Estimated by a model fitted to DFT

With ML-estimated r2SCAN+rVV10, we obtain for an Y2C3(110)/Ag2O(110) junction (remark: this method failed a lab check: work of separation) a work of separation of 4.4 J/m².
With ML-estimated r2SCAN+rVV10, we obtain for a LiTa3O8(110)/RbBr(100) junction a work of separation of 0.3 J/m².
With ML-estimated r2SCAN+rVV10, we obtain for a rhombohedral MoS2(0001)/SrSe(100) junction a work of separation of 0.3 J/m².
Calculations on a PrMg(100)/NbGa3(101) junction with ML-estimated r2SCAN+rVV10 yield a work of separation of 2.9 J/m².